{"formula": "IrGe deposited on AlGaSb₂(001)", "xc": "ML-r²SCAN with HSE06 band edges", "remark": "this method failed a lab check", "electron barrier [eV]": 0.48}